About these data: all values are estimated by a machine-learned model of the named method and are neither calculated nor measured. Some random noise has been added.

As for the La (111)/TaC (110) interface with boron impurities at 7.1e14 cm⁻² (remark: this method has passed no lab check, and failed one on pairs that react), the relaxed separation energy per unit area with surrogate r2SCAN+rVV10 comes out at 3.42 J m-2.
Question: For N-terminated Ta2N (-12-11) covered first with 3.9 atoms of manganese per square nanometre and then with TiN (001) (remark: not checked against measurements), what is the relaxed adhesion energy (work per area to split the interface, minimized over which surface keeps the impurity) in surrogate DFT (r2SCAN)? Answer: 2.0 J m-2.
Note that the surrogate hybrid DFT (HSE06) binding energy (positive if they attract) (between neutral defects) for Bi on Ge's site next to C on Ge's site in zinc-blende SiGe (F-43m, an ordered alloy) is 0.6 eV.
Method: surrogate hybrid DFT (HSE06); property: attachment energy (one extra neutral interstitial joining a neutral cluster, positive if bound); structure: one zirconium atom in an interstitial position added to a vacancy decorated with two Se on adjacent substitutional sites in α-germanium; value: 2.7 eV.
[surrogate hybrid DFT (HSE06)] The pairing energy (isolated defects minus complex) for neutral pair from neutral constituents for interstitial H next to interstitial N in zinc-blende SiGe (F-43m, an ordered alloy) is about 2.52 eV.
If surrogate r2SCAN+rVV10 is used for an overlayer of Al (111) on B-terminated TaB2 (0001) with nitrogen at 0.33 monolayer coverage at the buried interface (remark: this method has passed no lab check, and failed one on pairs that react), the resulting relaxed work of separation (impurity left on the energetically preferred surface) is about 1.6 J m-2.
The best-site segregation energy (interface minus semiconductor interior) for substitutional gallium at the plane of contact between Hf5Si3 and Ge (111) (remark: an idealized interface), according to surrogate DFT (r2SCAN), is -0.5 eV.
With the surrogate DFT (r2SCAN) functional, the segregation energy per dopant atom for an interface between LaGe (relaxed from COD 7222537) and SiGe (100) containing the phosphorus-on-Si substitution (remark: an idealized interface) works out to about -1.0 eV.
The surrogate hybrid DFT (HSE06) data give the Eb (> 0 is attractive) for neutral pair from neutral constituents for a pair made of Ge-site Co and a Ge vacancy (Co_Ge–V_Ge) in zinc-blende GeSi (F-43m, alloy with ordered site occupancy) as 0.0 eV.
With the surrogate DFT (r2SCAN) functional, the bulk-to-interface segregation energy for the arsenic-on-Ge substitution at the Ge (111) face beneath a layer of Sr (remark: an idealized interface) works out to -1.03 eV.
Here the segregation energy for bismuth at a site normally held by Ge at the junction of Tm0.9Zn0.1O1.45 and Ge (100) (remark: an idealized interface; a learned potential made the glass) is given by surrogate DFT (r2SCAN) as about -0.95 eV.
In surrogate hybrid DFT (HSE06), the binding energy (positive if they attract) (between neutral defects) associated with iron at an interstitial site paired with a rhenium atom occupying an indium lattice site in monoclinic InGaZnO4 (indium gallium zinc oxide) (No. 10, modeled as an ordered alloy) is 1.2 eV.
For the binding energy Eb for neutral defects (positive means attraction) of a defect pair of the vanadium interstitial and the Hf interstitial in zircon-type ZrSiO4, surrogate hybrid DFT (HSE06) yields 0.4 eV.
The surrogate hybrid DFT (HSE06) data give the binding energy (positive if they attract) (between neutral defects) for interstitial carbon adjacent to substitutional cobalt on the silicon site in zinc-blende Si0.5Ge0.5 (an ordered alloy) as 1.54 eV.
